1. BaLaIn2 in P21/m, v_In migration, path: the easiest: ML-r²SCAN on a learned potential's paths migration barrier Em 1.0 eV
2. CdInGaSe2S2 in Cc: ML-r2SCAN (remark: without LO-TO splitting) ω_max(Γ) 337 cm-1
3. Ba5Sb2O2 in P4/mmm: ML-r²SCAN+rVV10 hole eff. mass 0.3 m_0
4. I4/mmm Gd2BiO2(001)/P-43m Cu3TaS4(100) contact, fit 2: ML-r²SCAN+rVV10 with HSE06 band edges (remark: this method failed a lab check; 4f levels left out) n-type barrier height 0.8 eV